Estimated by a model fitted to DFT

[ML-predicted HSE06] cubic BAs (F-43m), O_As–Ta_B complex: binding energy (Fermi level at the conduction band minimum, isolated defects minus complex) = 2.12 eV
[estimated HSE06] HfZrO4 (Pc), Ca on Hf's site next to La on Hf's site, an ordered alloy: binding energy (Ca_Hf⁰ + La_Hf²⁺ ⇌ (Ca_Hf-La_Hf)²⁺, isolated defects minus complex) = 0.63 eV
[ML-HSE06] monoclinic InGaZnO4 (P2/m), Mg_Zn–Mn_Zn complex, an ordered alloy: binding energy (Mg_Zn⁰ + Mn_Zn²⁺ ⇌ (Mg_Zn-Mn_Zn)²⁺, isolated defects minus complex) = 0.04 eV
[estimated HSE06] wurtzite GaN, Be_i–H_i complex: binding energy (Fermi level at the conduction band minimum, isolated defects minus complex) = 2.06 eV
[ML-HSE06] 3C-SiC (F-43m), Au on Si's site next to Pt on Si's site: binding energy (Au_Si¹⁻ + Pt_Si¹⁻ ⇌ (Au_Si-Pt_Si)²⁻, isolated defects minus complex) = 0.25 eV
[ML-predicted HSE06] w-AlN, P_Al–v_Al complex: binding energy (P_Al⁰ + v_Al³⁻ ⇌ (P_Al-v_Al)³⁻, isolated defects minus complex) = 0.81 eV
[ML-HSE06] β-Si3N4 (P63/m), v_N–Cr_i complex: binding energy (v_N¹⁺ + Cr_i¹⁺ ⇌ (v_N-Cr_i)²⁺, isolated defects minus complex) = 1.16 eV
[estimated HSE06] tetragonal SrTiO3 (I4/mcm), Nb on Sr's site next to Te on O's site: binding energy (neutral pair from neutral constituents, isolated defects minus complex) = 0.43 eV
[estimated HSE06] monoclinic Ga2O3, La_Ga–K_i complex: binding energy (neutral pair from neutral constituents, isolated defects minus complex) = 0.13 eV
[surrogate HSE06] diamond cubic Si (Fd-3m), Li_i–N_i complex: binding energy (Li_i¹⁺ + N_i¹⁻ ⇌ (Li_i-N_i)⁰, isolated defects minus complex) = 1.37 eV
[ML-HSE06] h-BN (P63/mmc), v_B–Fe_i complex: binding energy (v_B¹⁻ + Fe_i¹⁺ ⇌ (v_B-Fe_i)⁰, isolated defects minus complex) = 4.67 eV
[ML-HSE06] hafnon (HfSiO4), F_O–Mg_Si complex: binding energy (neutral pair from neutral constituents, isolated defects minus complex) = 6.35 eV
[ML-HSE06] baddeleyite (ZrO2), Ga_O–Na_Zr complex: binding energy (Ga_O⁰ + Na_Zr³⁻ ⇌ (Ga_O-Na_Zr)³⁻, isolated defects minus complex) = 0.82 eV
[ML-predicted HSE06] HfO2 (Pca21), Cu on Hf's site next to interstitial O: binding energy (Fermi level at the conduction band minimum, isolated defects minus complex) = -0.18 eV
[ML-HSE06] zinc-blende ZnSe (F-43m), interstitial Cu next to interstitial H: binding energy (Fermi level at the conduction band minimum, isolated defects minus complex) = 0.84 eV
[ML-predicted HSE06] argutite (GeO2), H_i–N_i complex: binding energy (H_i¹⁺ + N_i²⁺ ⇌ (H_i-N_i)³⁺, isolated defects minus complex) = -0.37 eV